Values estimated by a neural network for real and hypothetical materials.

ML-DFT (r2SCAN) gives Bi2O2(TeO3) (Aem2) a conduction-band effective mass of 0.7 m₀.
ML-r2SCAN+rVV10 predicts that Cs2SnO2 (cesium tin oxide) (P-1, no. 2) has a conduction-band effective mass of 1.1 m₀.
ML-DFT (r2SCAN) predicts that potassium bismuthide (R3m, no. 160) has a conduction-band effective mass of 0.12 m₀.
ML-DFT (r2SCAN) gives Ca7NbSi2N9 (P21/m) a conduction-band effective mass of 0.8 m₀.